Estimates, from a fitted model

# ML-estimated room-temperature thermal conductivity [W/(m K)]; ML-estimated incompressibility [GPa]; ML-estimated highest phonon frequency [THz]
Ca4.6Nd0.4P3O12F = 1.93 98 33.7
NdCr2AgP2Se10 = 1.03 39.4 13.3
Ca0.38Sr0.62F2 [Fm-3m] = 3.98 72 10.8
Mg2Ge0.43Si0.57 = 4.04 54 8.44
CrGeS3 = 3.58 40.3 13.2
Te0.01W0.99O3 [P4/ncc, no. 130] = 8.1 100 31.4
DyIn2Cu10 [I4/mmm] = 45.6 116 8.00
Mn2ErP2 = 4.97 94 11.1
Sr0.9Zn0.1RuO3 [Pnma] = 4.21 181 19.8
BiNaSeO = 0.92 49.1 13.6
CdBr = 1.11 21.2 5.51
BiH2CO4 = 1.27 40.9 84.6
PrTb5Se4O17 = 1.98 99 24.1
Mn3Si2Ni6 = 14.1 154 11.1
TlBaPS4 = 0.75 24.6 17.0
FeAgSeO = 2.60 56 15.8
BiSCl0.8I0.2 [Pnma, no. 62] = 0.77 29.3 9.28
Mg0.76Zn0.24O [Fm-3m, no. 225] = 10.9 161 16.1
SrFBaBiSe3 = 0.67 39.5 7.55
ScLaSe3 = 1.29 68 7.82
CoNbSi = 10.8 220 13.4
Pt2BaO3 = 4.43 108 18.7
Yb5AgS8 = 1.59 80 10.1
Au6CuLu2 = 38.4 132 5.56